Estimates, from a fitted model

ML-estimated lattice constant a [ångströms]
I4/mcm BaEr₂MnS₅ 8.4
I4/mmm K₂Ba₂CuO₆ 5.69
P42/mmc Hg8Ge5C4S16N8 8.2
P-62m ErOsSi 7.3
P6₃/mmc Zr₂V₃Rh 5.80
P-3m1 Na₃BaBi₂ 6.03
F-43m VCaSb 4.66
P4/mbm Dy₂Ni₁.₉₄Cd₀.₆Bi₀.₄ 8.0
P2₁3 Cs₂Mg₁.₂Cu₀.₈W₃O₁₂ 8.3
P4₂/mmc BaSr₂H₈Os 6.7
Pa-3 O₇TiV₂ 7.9
P4/mmm SrIrAl₄Sn₂ 4.61
I4/mcm MgNd₂ZnS₅ 7.7
P6/m Ce₇In₆Ni₆Ge₂ 9.4
P6₃/mmc SiPd₃ 5.32
I4/mmm SrPtGa 5.85
R3 K₂TiTeO₆ 5.98
P-3 CsICu₅V₂O₁₀ 8.9
P-62m VMnB 5.61
P3₁21 Rb₀.₈K₀.₂PSe₃ 10.5
I-43d O₃Pt₃Bi₄ 7.7
I4/mmm Ca₁.₁Sm₀.₉CoO₄ 3.68
R-3c Cs₃Al₂Cl₉ 10.0
I4/mmm V₂FeAl₄Ge₂ 5.85
F-43m AlTl₂Pt 7.8
R-3m Y₂Fe₁₆.₈₅Al₀.₁₅N₃.₁ 8.1
P-3m1 BeZn2As2 4.03
Im-3 SrGa₄Sn₂Sb₁₀ 10.0
Fm-3m Cd0.11Pb0.89Te 7.0
P63/mmc Ce2Tl 5.13
P6₃/mcm Ba₆GaN₅ 7.8
Fm-3m Sc0.93Sn0.07N 4.96